Surrogate-model predictions

## cubic Sc2O3 (Ia-3), complex of Cu in place of one Sc atom and Na substituting for Sc
ML-HSE06 results
energy gain upon Cu_Sc(+1) + Na_Sc(0) → Cu_Sc–Na_Sc(+1): 0.89 eV

## Y3Al5O12, As interstitial with charge +3, garnet
surrogate r2SCAN results
migration barrier: 1.31 eV

## bixbyite In2O3, one Mn atom in an interstitial position with one Ge atom in place of a host In atom as its nearest neighbour
ML-predicted HSE06 results
equilibrium binding energy at mid-gap: -0.31 eV

## α-Al2O3, Li at an interstitial site adjacent to Si substituting for O
ML-predicted HSE06 results
remark: shallow levels aren't counted
+3/+1 level below the conduction band minimum: 5.42 eV

## silicon, Ni_int carrying total charge +1
estimated r2SCAN results
long-range migration barrier: 0.16 eV

## zircon-type HfSiO4, Mn_Hf-Ti_Hf complex
ML-HSE06 results
pair binding energy for a Fermi level at the valence band's top: -0.45 eV

## Hf0.5Zr0.5O2 in hafnia's polar orthorhombic form, with Hf and Zr in alternate (001) planes, first-neighbour pair formed by Be at a site normally held by Hf and substitutional Ca on the Hf site
ML-estimated HSE06 results
remark: shallow levels aren't counted
0/-1 ionization level above the VBM: 1.3 eV

## wurtzite GaN, nearest-neighbour pair of an extra Ga atom between lattice sites and the Ga interstitial
ML-estimated HSE06 results
pair binding energy (Ga_i(+1) + Ga_i(+1) + 2 e⁻ → Ga_i–Ga_i(0)): 1.37 eV

## hexagonal La2O3, selenium at an oxygen site beside sulfur in place of one oxygen atom
ML-estimated HSE06 results
binding energy (attraction positive) for S_O(+2) + Se_O(0) → S_O–Se_O(+2): 1.12 eV

## 4H-SiC (P63mc), As on C's site next to interstitial Fe
surrogate HSE06 results
remark: shallow levels aren't counted
+3/+2 level, VBM-referenced: 0 eV

## rutile TiO2, complex of Al at a Ti site and a Mn_Ti substitution
surrogate HSE06 results
pair binding energy at total charge 0: 0.16 eV

## β-Si3N4, Zn at a site normally held by Si immediately neighbouring Br substituting for N
surrogate HSE06 results
energy gain upon Br_N(+2) + Zn_Si(-2) → Br_N–Zn_Si(0): 3.27 eV

## bulk hexagonal BN, substitutional Mn on the B site and S substituting for N side by side
ML-estimated HSE06 results
remark: shallow levels aren't counted
transition level above valence band (+2/+1): 0.2 eV

## zinc-blende GaSb, Sr_Ga-V_Ga complex
ML-predicted HSE06 results
remark: shallow levels aren't counted
E(-2/-3) − E_VBM: 0.62 eV

## CuAu-I ordered InGaAs2 (P-4m2), vacant In site adjacent to W on the Ga sublattice, an ordered alloy
surrogate HSE06 results
remark: shallow levels aren't counted
(+1/0) level measured from the valence band maximum: 0.13 eV

## α-quartz SiO2 (P3221), interstitial F atom in the first coordination shell of substitutional Na on the Si site
ML-HSE06 results
E_B (neutral): 2.49 eV

## ZB GaAs, Hf on the Ga sublattice immediately neighbouring one Cu atom in place of a host Ga atom
ML-estimated HSE06 results
binding energy (positive if they attract) (Cu_Ga(-2) + Hf_Ga(+1) → Cu_Ga–Hf_Ga(-1)): 0.64 eV

## tungstenite (tungsten(IV) sulfide) (P63/mmc), interstitial vanadium paired with interstitial Cu
ML-estimated HSE06 results
binding energy (positive if they attract) (Fermi level at the valence band's top): -0.59 eV

## ZB InP, Nb_In-P_In complex
estimated HSE06 results
remark: shallow levels aren't counted
+1/0 thermodynamic level below the CBM: 0.28 eV

## AlN, Fe on interstitial sites, q = +3, wurtzite
ML-predicted r2SCAN results
energy barrier for diffusion (excluding formation): 2.07 eV

## diamond-cubic Ge, interstitial Li as a nearest neighbour of the P_Ge substitutional defect
estimated HSE06 results
neutral complex dissociation energy: 0.02 eV

## fluorite CaF2, nearest-neighbor pair of a missing Ca atom and an Y atom occupying a Ca site
estimated HSE06 results
binding energy of the neutral pair: 7.83 eV

## quartz-type GeO2, substitutional S on the O site directly beside one Mg atom in place of a host Ge atom
estimated HSE06 results
binding energy associated with Mg_Ge(-1) + S_O(0) → Mg_Ge–S_O(-1): 1.46 eV

## zircon, ZrSiO4, single C atom replacing Si next to one Si atom in an interstitial position
ML-predicted HSE06 results
remark: shallow levels aren't counted
energy of the +4/+2 transition above the valence band top: 3.22 eV